Machine-learned estimates follow: all values approximate what the named method would give, and none is a calculation or measurement. Some random noise has been added.

This section concerns zinc-blende CdTe containing Cr occupying one Cd site and one Mo atom in place of a host Cd atom as nearest neighbours, whose defect binding energy (pair and separate parts all uncharged, positive means bound) in ML-estimated HSE06 is about 0.20 eV.
The binding energy (separated minus paired, all defects neutral) for a pair of adjacent defects in hexagonal La2O3 comprising a single F atom replacing O and an empty La lattice site, according to ML-estimated HSE06, is 3.88 eV.
Next is a pair of adjacent defects in monolayer WSe2 comprising substitutional N on the Se site and the Ni-on-W substitution, where ML-estimated HSE06 puts the association energy (energy released on pairing, with all species neutral) at 0.7 eV.
With exchange and correlation described by ML-estimated HSE06, the binding energy (cost of moving the two defects far apart, all species neutral) for a single Pd interstitial as a nearest neighbour of Cd on the Ti sublattice in tetragonal SrTiO3 is 3.7 eV.
Estimated binding energy for a defect pair in SrTiO3 (I4/mcm) with W at an interstitial site next to a single N atom replacing O (remark: all defects neutral) (ML-estimated HSE06): 3.60 eV.
ML-estimated HSE06 | Bi at a site normally held by Ga paired with one Br atom in place of a host As atom at nearest-neighbour distance in InGaAs2 (remark: all defects neutral) | pair binding energy | 1.10 eV
In the case of one Y atom in place of a host Mo atom with the V_S defect as its nearest neighbour in bulk 2H-MoS2, the neutral-pair binding energy from ML-estimated HSE06 is about 1.4 eV.
Our ML-estimated HSE06 estimate of the pair binding strength (energy by which the neutral pair lies below its separate neutral constituents) for an adsorbed Li atom paired with a single W vacancy at nearest-neighbour distance in monolayer WS2 is 2.86 eV.
According to ML-estimated HSE06, the pair binding energy for interstitial Zn next to B on the Ti sublattice in anatase TiO2 (remark: all defects neutral) equals 3.6 eV.
With exchange and correlation described by ML-estimated HSE06, the pair binding energy (neutral charge states, negative if unbound) for the first-neighbour pair formed by In occupying one Ce site and Te at a site normally held by O in CeO2 is about 2.09 eV.
For the nearest-neighbour pair of Na occupying one Ga site and the W interstitial in zinc-blende GaAs, the neutral-state binding energy at the ML-estimated HSE06 level of theory is about 2.5 eV.
Based on ML-estimated HSE06, the pairing energy (isolated neutral defects minus neutral pair, positive if bound) for substitutional H on the O site paired with Ni at an interstitial site at nearest-neighbour distance in bixbyite In2O3 is estimated at 1.6 eV.
According to ML-estimated HSE06, the neutral-pair binding energy for the first-neighbour pair formed by an interstitial H atom and Y on the B sublattice in BN (F-43m) equals 1.24 eV.
We consider zinc-blende GaP with the Si_Ga substitutional defect sitting right next to interstitial Cu, for which the ML-estimated HSE06 pairing energy (isolated neutral defects minus neutral pair, positive if bound) is 0.5 eV.
Property: defect-pair binding energy; system: the nearest-neighbour configuration of one Ga atom in place of a host W atom and a single F atom replacing S in bulk 2H-WS2 (remark: all defects neutral); ML-estimated HSE06 value: 1.8 eV.
[ML-estimated HSE06] The defect-defect binding energy for the C interstitial in the first coordination shell of one F atom in an interstitial position in CaF2 (remark: all defects neutral) is 3.9 eV.
